* Y5InSn2 (I4/mcm): ML-DFT (r2SCAN) ΔHf (incl. SOC) -0.73 eV per atom